{"formula": "amorphous Hf79Ta14Ti7 oxide", "xc": "ML-r²SCAN with HSE06's shift", "remark": "a learned potential made the glass; this method failed a lab check", "estimated Tauc gap [eV]": 4.57}
{"formula": "MoSSe monolayer (S side down) on a VSe2 electrode", "xc": "ML-r²SCAN+rVV10 with HSE06 band edges", "remark": "this method failed a lab check", "electron barrier [eV]": 0.77}
{"formula": "Cu3Ni(102) surface", "sg": "No. 59", "xc": "ML-RPBE", "adsorption energy of H by RPBE [eV]": -0.33}
{"formula": "Sr8Bi7Te5PtAu", "sg": "No. 82", "xc": "ML-r²SCAN", "estimated band gap [eV]": 0.05}